crystal & space group & functional & free-carrier plasma frequency [eV] \\
\hline
TbFe2Zn20 & Fd-3m & ML-r²SCAN & 2.98 \\